Machine-learning estimates, not calculations

ML-predicted r²SCAN+rVV10 run on P63/mmc VP(10-10) on I4/mmm VNi3(001) finished: work of separation = 4.11 J/m²
ML-predicted r²SCAN+rVV10 run on Pb (001) on a LaInO3 (010) substrate (remark: this method failed a lab check: a work of adhesion's change between two substrates) finished: work of separation = 1.76 J/m²